Approximate values from a learned model for real and hypothetical materials (not first-principles results):

non-crystalline Ta₀.₃₁Si₀.₃₁B₀.₂₆Ti₀.₁₂O₂.₀₂₅ was studied in ML-r²SCAN+rVV10 (remark: a learned potential made the glass), where its formation energy equals -2.91 eV per atom.
orthorhombic AlGaN₂(010) [wurtzite (10-10)] covered by monoclinic BiVO₄(111̄) was studied in ML-r²SCAN+rVV10 with HSE06 band edges, where its ΔEv (film relative to the substrate) equals -0.29 eV.
Within ML-r²SCAN+rVV10, SrIn₂Te₂SeS (P2₁, No. 4) is found to have a conduction-band effective mass of 0.34 m0.
Al₃₁In₆FePt₃ (P312, No. 149) was studied in ML-r2SCAN, where its ωp equals 3.85 eV.
Y3Ni8W (R3m) was studied in ML-r2SCAN, where its formation enthalpy equals -0.22 eV per atom.
calcium in cobalt at 700 K was studied in ML-r2SCAN, where its ΔG_seg (bulk → GB) equals -1.48 eV.
Within ML-r²SCAN+rVV10, cubic Sc₂O₃(110)/tetragonal CuInS₂(110) (remark: this method failed a lab check) is found to have a work of separation W_sep of 1.06 J m-2.
Within ML-HSE06, Bi₂H₂I₃F (P3m1, No. 156) is found to have an estimated energy band gap of 2.51 eV.
CdClF (P4/nmm, No. 129) (T = 300 K) was studied in ML-r2SCAN, where its κ_lat without phonon-isotope scattering equals 2.53 W m-1 K-1.
an a-Be₀.₇Si₀.₃O₁.₃/Ge gate stack was studied in ML-r²SCAN with hybrid band edges (remark: a learned potential made the glass; this method failed a lab check), where its ΔEc (insulator relative to the semiconductor) equals 4.15 eV.
Fm-3m YH2(111) on Fm-3m Li2S(111) was studied in ML-r²SCAN+rVV10 with HSE06 band edges (remark: this method failed a lab check), where its electron injection barrier equals 1.12 eV.
Within ML-r2SCAN, a neutral missing nickel atom (v_Ni) in BaNi₂P₂ (I4/mmm, No. 139) (at the Ni-rich extreme) is found to have a formation energy E_f of 1.18 eV.
Within ML-r²SCAN+D3, non-crystalline Ge₃₇S₄₈Sb₁₅ (remark: a learned potential made the glass) is found to have an estimated Eg excluding tail states of 1.50 eV.
KV2SbO8 (Pnma) was studied in ML-r2SCAN, where its formation enthalpy equals -2.25 eV per atom.
The (100) face of YMnAl₂Au₂ (P4mm, No. 99) was studied in ML-r2SCAN, where its work function equals 4.08 eV.
Within ML-r2SCAN, NaCaBO₃ (P2₁/c, No. 14) is found to have a valence-band hole effective mass of 4.0 m0.